Surrogate-model predictions

I4/mmm CaO2(001) on Fm-3m CaS(100) by surrogate r²SCAN+rVV10 → ideal work of separation (W_sep) 0.5 J m⁻²
I41md NbP(101) on F-43m CdS(100) by surrogate r²SCAN+rVV10 (remark: this method failed a lab check: work of separation) → ideal work of separation (W_sep) 2.41 J m⁻²
Fd-3m La2Zr2O7(110) on Fd-3m La2Hf2O7(110) by surrogate r²SCAN+rVV10 → ideal work of separation (W_sep) 2.36 J m⁻²
Sr(111)/TaSi2(0001) interface by surrogate r²SCAN+rVV10 (remark: this method has passed no lab check, and failed one on pairs that react) → separation work 1.93 J m⁻²
Fddd RuAl2(101) covered by P42/mnm MoO2(100) by surrogate r²SCAN+rVV10 (remark: this method failed a lab check: work of separation) → ideal work of separation (W_sep) 2.18 J m⁻²
F-43m BAs(110) covered by Pm-3m Fe4N(110) by surrogate r²SCAN+rVV10 (remark: this method failed a lab check: work of separation) → ideal work of separation (W_sep) 2.52 J m⁻²
Fddd InOF(011) covered by P21/c Pt5Se4(001) by surrogate r²SCAN+rVV10 (remark: this method failed a lab check: work of separation) → ideal work of separation (W_sep) 0.62 J m⁻²
Pm-3m RuAl(100) covered by Pm-3m LaZn(110) by surrogate r²SCAN+rVV10 → ideal work of separation (W_sep) 4.37 J m⁻²
P213 RuSi(100) covered by Fm-3m Co(111) by surrogate r²SCAN+rVV10 (remark: this method failed a lab check: work of separation) → ideal work of separation (W_sep) 3.8 J m⁻²
Pm-3m LaSn3(111) covered by I41md TaAs(101) by surrogate r²SCAN+rVV10 → ideal work of separation (W_sep) 1.96 J m⁻²
I4/mmm SrO2(001) covered by R-3 BaSnF6(11-20) by surrogate r²SCAN+rVV10 → ideal work of separation (W_sep) 0.48 J m⁻²
I4/mmm NbGa3(001) on Pm-3m VRh3(111) by surrogate r²SCAN+rVV10 → ideal work of separation (W_sep) 4.18 J m⁻²
Pm-3m KMgF3(100) covered by P-3m1 MgO2H2(0001) by surrogate r²SCAN+rVV10 → ideal work of separation (W_sep) 0.37 J m⁻²
P63/mmc Na3As(10-10) covered by P63/mmc Hf2S(0001) by surrogate r²SCAN+rVV10 (remark: this method failed a lab check: work of separation) → ideal work of separation (W_sep) 1.27 J m⁻²
C2/c CaAl4O7(100) covered by P42/mnm NiF2(100) by surrogate r²SCAN+rVV10 → ideal work of separation (W_sep) 0.82 J m⁻²
P213 ZrOS(100) covered by P42/ncm AuBr(001) by surrogate r²SCAN+rVV10 → ideal work of separation (W_sep) 0.6 J m⁻²